RbSrY(PO4)2 in Pbcn; ML-GGA-PBEsol; shear modulus: 32.6 GPa
CuK₇Si₈ in Pa-3; ML-r²SCAN+rVV10; shear modulus: 10.6 GPa
ZnMg₂Li₆O₆ in P4₁; ML-r²SCAN+U+rVV10; shear modulus: 81 GPa
Y4Ru2Ni in R-3m; ML-r2SCAN meta-GGA; shear modulus: 31.1 GPa
PHS2 in Pna21; ML-r2SCAN meta-GGA; shear modulus: 5.2 GPa
Mg4TcIn8Ga3As16 in I-4m2; ML-r²SCAN+rVV10; shear modulus: 26.2 GPa
Cr₇AlSr₈F₄₀ in P-1; ML-r²SCAN+U; shear modulus: 30.0 GPa
Sc₄Li₂C₅Se₅N₂ in P2₁2₁2₁; ML-r2SCAN meta-GGA; shear modulus: 26.7 GPa